At the ML-HSE06 on a learned potential's paths level, N diffusion via vacancies in Be3ScN3 [R-3, no. 148] (ion charge: 2, path: the easiest) shows a migration barrier of 2.36 eV. According to ML-r2SCAN+rVV10 on a learned potential's paths, Sr diffusion via vacancies in Sr3Al2As4 [C2/c, no. 15] (ion charge: 2, path: the easiest) has a migration barrier of 0.93 eV. At the ML-HSE06 on a learned potential's paths level, N diffusion via vacancies in ordered In0.5Al0.5N [Pmc21, no. 26] (ion charge: -3, path: the easiest) shows a migration barrier of 2.05 eV. According to ML-r2SCAN+rVV10 on a learned potential's paths, vanadium diffusion via vacancies in PdVS2 [R-3m, no. 166] (path: the easiest) has a migration barrier of 1.88 eV. At the ML-r2SCAN on a learned potential's paths level, O diffusion via vacancies in ZrMo2O8 [C2/m, no. 12] (ion charge: -2, path: the easiest) shows a migration barrier of 0.86 eV. According to ML-r2SCAN on a learned potential's paths, B diffusion via vacancies in BaIr2B2 [I4/mmm, no. 139] (path: the easiest) has a migration barrier of 3.63 eV. At the ML-HSE06 on a learned potential's paths level, Cl migration by the vacancy mechanism in RbSn5Cl11 [C2/m] (charge: -1, path: the easiest) shows a migration barrier of 0.33 eV. At the ML-r2SCAN+U on a learned potential's paths level, O diffusion via vacancies in Mg4Nb9Pb3O32 [P4mm, no. 99] (path: the easiest) shows a migration barrier of 0.99 eV. At the ML-r2SCAN on a learned potential's paths level, Tl diffusion via vacancies in Tl2Ce2O7 [P-1, no. 2] (ion charge: 1, path: the easiest) shows a migration barrier of 1.35 eV. According to ML-r2SCAN on a learned potential's paths, Co diffusion via vacancies in Sc2Fe3Co [P63/mmc, no. 194] (path: the easiest) has a migration barrier of 1.51 eV. According to ML-r2SCAN+rVV10 on a learned potential's paths, Se_{i} migration in LaSc3Se6 [I41, no. 80] (path: the easiest) has a migration barrier of 0.38 eV. According to ML-HSE06 on a learned potential's paths, P_{i} migration in Nb5GaB2SbP [I4/mcm, no. 140] (ion charge: 2, path: the easiest) has a migration barrier of 1.23 eV.